Rough figures, taken from calculations and perturbed at random

monoclinic ZrO2 (P21/c), Y occupying one Zr site as a nearest neighbour of a vacancy left by a missing O atom | approximate HSE06 (remark: at or just beyond a band edge in HSE06) | ε(-1/-2) above the valence band maximum 4.89 eV
monoclinic HfO2 (P21/c), single Zr atom replacing Hf paired with Y occupying one Hf site at nearest-neighbour distance | approximate HSE06 | binding energy for all-neutral constituents -0.09 eV
Si, Mn interstitial in charge state +1, diamond-cubic, unpaired electrons: 4 | approximate r2SCAN | hopping barrier for long-range diffusion (in all three dimensions) 0.45 eV
HfZrO4 (Pc), Sc-on-Hf substitution with a single La atom replacing Zr as its nearest neighbour, an ordered alloy | approximate HSE06 | 0/-2 thermodynamic level (from VBM) 1.29 eV